Surrogate-model predictions

[ML-estimated r2SCAN+rVV10] Fm-3m TiN(100) on Pm-3m TbHg(100): separation work = 2.15 J m⁻²
[ML-estimated r2SCAN+rVV10] tetragonal K2PdCl4(001) deposited on tetragonal Ca4As2O(001): separation work = 0.66 J m⁻²
[ML-estimated r2SCAN+rVV10] cubic SrZrO3(110) deposited on spinel Mg2GeO4(110): separation work = 3.17 J m⁻²
[ML-estimated r2SCAN+rVV10] orthorhombic ScGe2(001) deposited on cubic La(100): separation work = 2.44 J m⁻²
[ML-estimated r2SCAN+rVV10] rock-salt InTe(110) deposited on cubic TmAu(111): separation work = 1.97 J m⁻²
[ML-estimated r2SCAN+rVV10] orthorhombic Cr3C2(100) deposited on tetragonal ZnGa2Se4(100) (remark: this method failed a lab check: work of separation): separation work = 1.93 J m⁻²
[ML-estimated r2SCAN+rVV10] tetragonal TiAl(110) deposited on hexagonal Hf(0001): separation work = 3.82 J m⁻²
[ML-estimated r2SCAN+rVV10] orthorhombic IrSi(010) deposited on cubic AuZn(110): separation work = 2.73 J m⁻²
[ML-estimated r2SCAN+rVV10] Pm-3m TiRu(110) on F-43m GaP(110) (remark: this method failed a lab check: work of separation): separation work = 2.96 J m⁻²
[ML-estimated r2SCAN+rVV10] Sn(100)/VSi-ended V3Si(001) (remark: this method has passed no lab check, and failed one on pairs that react): ideal work of separation (W_sep) = 2.41 J m⁻²
[ML-estimated r2SCAN+rVV10] Al(111) on La-ended La2SiO5(010) (X1 oxyorthosilicate structure) (remark: this method failed a lab check: a work of adhesion's change between two substrates): ideal work of separation (W_sep) = 1.32 J m⁻²
[ML-estimated r2SCAN+rVV10] Pnma Pd3B(001) on Fm-3m HfC(100): separation work = 2.54 J m⁻²